Predictions of a model fitted to DFT for possibly hypothetical materials (not first-principles results)

CaLa2Te4 (#74) / ML-r2SCAN+rVV10 and r2SCAN / hole Frohlich coupling: 1.53